orthorhombic Al₇Au₁₁In₂ intermetallic (Pmm2) | ML-r2SCAN | shear modulus: 29.2 GPa
SrHfₓTi₁₋ₓO₃ (x = 0.5)/KₓNa₁₋ₓNbO₃ (x = 0.5) interface, pseudomorphic on SrHf₀.₂₅Ge₀.₇₅O₃(001) | an ML model of a dielectric-dependent hybrid + spin-orbit coupling (remark: this method failed a lab check) | hole barrier from the first layer into the second: -0.16 eV
P212121 BaSiO3(001) on P63/mmc CuAlO2(10-10) | ML-r²SCAN+rVV10 with HSE06 band edges | valence offset (film less substrate): -2.14 eV
Hf2Pd2InBi (I-42d) | ML-HSE06 | estimated band gap: 0.43 eV
orthorhombic K₆Ce₆As₄S₂₁ (Ima2) | ML-r²SCAN and r²SCAN+rVV10 | static dielectric constant: 12.8
CH2N4 (P1), N on C's site | ML-HSE06 (remark: further charges may be stable) | transition level above valence band (+1/0): 1.18 eV
amorphous Hf65Y26In9 oxide | ML-r²SCAN with HSE06's shift (remark: a learned potential made the glass; this method failed a lab check) | estimated Tauc gap: 5.09 eV
Pbam Ru₅Si₃ (010) on top of P6₃/m Nb₃S₄ (101̄0) | ML-r²SCAN+rVV10 (remark: this method failed a lab check) | work of separation: 2.28 J/m²